Estimated by a model fitted to DFT

| Compound | Space group | Case | Method | Remark | Result |
|---|---|---|---|---|---|
| InGaZnO4 | P2/m | Zr_Zn substitutional defect with the Sc-on-Ga substitution as its nearest neighbour, an ordered alloy | surrogate HSE06 | - | binding energy for Sc_Ga(0) + Zr_Zn(+2) → Sc_Ga–Zr_Zn(+2) 0.13 eV |
| wurtzite ZnO | - | complex of substitutional Al on the Zn sublattice and La in place of one Zn atom | ML-predicted HSE06 | - | reaction energy gain for Al_Zn(+1) + La_Zn(+1) → Al_Zn–La_Zn(+2) -0.38 eV |
| hexagonal La2O3 | - | Ge occupying one La site paired with Mo occupying one La site at nearest-neighbour distance | ML-estimated HSE06 | - | association energy for Ge_La(-3) + Mo_La(-2) → Ge_La–Mo_La(-5) -0.02 eV |
| m-ZrO2 | - | single Al atom replacing Zr paired with Ta at a site normally held by Zr at nearest-neighbour distance | surrogate HSE06 | shallow levels aren't counted | depth of the 0/-1 level below the CBM 0.39 eV |
| monoclinic HfO2 | - | C_Hf-Sn_Hf pair | estimated HSE06 | - | binding energy (positive if they attract) (C_Hf(-2) + Sn_Hf(0) → C_Hf–Sn_Hf(-2)) 0.67 eV |
| α-quartz SiO2 | - | B occupying one Si site directly beside a single Zn atom replacing Si | ML-predicted HSE06 | - | association energy for B_Si(0) + Zn_Si(+1) → B_Si–Zn_Si(+1) 1.23 eV |
| wurtzite AlN | P63mc | single Mn interstitial as a nearest neighbour of C at a site normally held by N | estimated HSE06 | shallow levels aren't counted | +1/0 charge-state transition energy above the VBM 2.9 eV |
| θ-Al2O3 | - | 1NN complex of Br at a site normally held by O with the Fe interstitial | estimated HSE06 | shallow levels aren't counted | +2/+1 ionization level above the VBM 3.66 eV |